Surrogate-model predictions

Cl on Se's site next to interstitial Cu in 2H-WSe2 (space group P63/mmc) was studied in ML-HSE, where its binding energy (positive if they attract) (Fermi level at mid-gap) equals -0.34 eV.
The K_{i}-Ag_{Ge} complex in diamond-cubic Ge was studied in estimated HSE, where its binding energy (positive if they attract) (Ag_Ge(-2) + K_i(+1) → Ag_Ge–K_i(-1)) equals 0.82 eV.
The Nb_{Hf}-Lu_{Hf} complex in HfO2 (space group Pca21) was studied in ML-estimated HSE, where its binding energy (positive if they attract) (Lu_Hf(-1) + Nb_Hf(-3) → Lu_Hf–Nb_Hf(-4)) equals -0.27 eV.
Ca migration by the vacancy mechanism in BAs (space group F-43m) (zinc-blende, on B's site, paired with a vacancy of B, charge +2) was studied in estimated r²SCAN, where its migration barrier equals 3.38 eV.